Estimates for ideal, clean interfaces

According to ML-r2SCAN+rVV10, Zr$_{2}$Se(010)/YVO$_{4}$(100) (remark: this method failed a lab check: work of separation) has a work per unit area to separate the interface into two free surfaces of 1.98 J m-2.